ML estimates for real and hypothetical materials (not first-principles results).

[ML-r2SCAN meta-GGA] Mg16OSe8S7 (Pccn): hole mass = 1.14 m_0